Predictions of a model fitted to DFT for possibly hypothetical materials (not simulated directly).

| compound | symmetry | system | theory | result |
|---|---|---|---|---|
| AgC3ON3 | Pbca | 300 K | ML-r2SCAN+rVV10 | lattice thermal conductivity κ_pure of isotopically pure material 1.15 W/(m·K) |
| Nd8MnCr7O24 | P-1 | - | ML-r2SCAN+U | conduction-band effective mass 4.3 m_e |
| amorphous Ta52Si38Ti10 oxynitride with 39% N | - | - | an ML model of a learned potential | mass density ρ_m 5.61 g/cc |
| H in the Cu matrix (T = 500 K) | - | - | ML-r²SCAN | free energy of solute segregation to grain boundaries -0.22 eV |